{"compound": "a-SiO2/(Zr,Po)Ox/a-HfO2 (Zr:Po = 75:25 in the interlayer)", "method": "ML-r²SCAN", "remark": "a learned potential made the glass; this method failed a lab check; the HfO2 is largely crystalline", "threshold-voltage change (ΔVTH) [V]": -0.532}
{"compound": "a-Ni0.48Fe0.4B0.12", "method": "ML-r²SCAN", "remark": "a learned potential made the glass", "volumetric mass density [g cm⁻³]": 8.09}
{"compound": "Sr2Mg2AgRh", "space_group": "P1", "method": "ML-r²SCAN", "formation energy from the elements [eV per atom]": -0.27}
{"compound": "amorphous S81Y19 oxide", "method": "ML-HSE06", "remark": "a learned potential made the glass", "estimated bandgap with tail states [eV]": 5.61}
{"compound": "β-AlGaO3/β-Al0.75Ga1.25O3 on β-Al1.25In0.5Ga0.25O3(001)", "method": "an ML model of a dielectric-dependent hybrid + spin-orbit coupling", "remark": "this method failed a lab check", "electron barrier from β-AlGaO3 into β-Al0.75Ga1.25O3 [eV]": -0.27}
{"compound": "FeSbO4", "space_group": "P-62c", "system": "(10-11) surface, from the bulk band edges", "method": "ML-r2SCAN+U", "ionization energy [eV]": 7.37}
{"compound": "TiPt3/H-terminated diamond(100)", "method": "ML-r2SCAN with HSE06 band edges", "remark": "this method failed a lab check", "electron injection barrier [eV]": 4.90}
{"compound": "Ca3Lu2Si3O12", "space_group": "Ia-3d, no. 230", "method": "ML-HSE06", "estimated VBM–CBM gap [eV]": 6.06}
{"compound": "TaRu/InAs(100)", "method": "ML-r2SCAN with HSE06 band edges", "remark": "this method failed a lab check", "electron injection barrier [eV]": -0.35}
{"compound": "ScHfZn4", "space_group": "Pmmm, no. 47", "system": "(011) surface plane", "method": "ML-r²SCAN", "γ_surf [J/m²]": 1.60}
{"compound": "Y6Zn7Ge14Au3", "space_group": "P4/nmm, no. 129", "method": "ML-r²SCAN", "estimated VBM–CBM gap [eV]": 0.00}
{"compound": "RaCa3Te4", "space_group": "P63/mmc, no. 194", "method": "ML-r2SCAN+rVV10", "hole effective mass [m₀]": 0.59}
{"compound": "K3AgBr4", "space_group": "Pm-3m, no. 221", "method": "ML-r2SCAN+rVV10", "hole effective mass [m₀]": 0.70}
{"compound": "Cs4Au2AsP", "space_group": "Amm2, no. 38", "method": "ML-HSE06", "estimated VBM–CBM gap [eV]": 1.47}
{"compound": "BaSc4Ir3Zn", "space_group": "P4/nmm, no. 129", "method": "ML-r²SCAN", "bulk elastic modulus [GPa]": 55}
{"compound": "film of crystalline Ta3Ni on a-Al2O3, with 7 O/nm² at the interface", "method": "ML-r²SCAN", "remark": "a learned potential made the glass", "unrelaxed work of separation [J/m²]": 2.12}
{"compound": "a-Hf0.75Al0.14Zr0.11", "method": "ML-r²SCAN", "remark": "a learned potential made the glass; the modulus is about 15% above a fully relaxed glass's", "E-modulus [GPa]": 95}
{"compound": "a-NbMgSrOxNy (Nb:Mg:Sr = 61:30:9, O:N = 80:20)", "method": "ML-r²SCAN", "remark": "a learned potential made the glass", "static dielectric constant": 21.1}
{"compound": "MgCuO2", "space_group": "P3m1, no. 156", "system": "(11-20) surface plane", "method": "ML-r²SCAN", "ionization energy [eV]": 4.76}
{"compound": "Mg6AuIn", "space_group": "P-6m2", "system": "(10-12) surface", "method": "ML-r²SCAN", "γ_surf [J/m²]": 0.76}
{"compound": "Tl(0001) coating on CaO(001) (rock salt structure)", "method": "ML-r2SCAN+rVV10 with HSE06 band edges", "electron injection barrier [eV]": 2.72}
{"compound": "TbNi3MnB", "space_group": "Pmn21, no. 31", "method": "ML-r²SCAN", "G [GPa]": 68}
{"compound": "Sr2ZnHgTe2O2", "space_group": "C2, no. 5", "method": "ML-r²SCAN", "electron band mass [m₀]": 0.240}
{"compound": "Al9P8N", "space_group": "P1, no. 1", "method": "ML-r²SCAN", "bulk elastic modulus [GPa]": 96}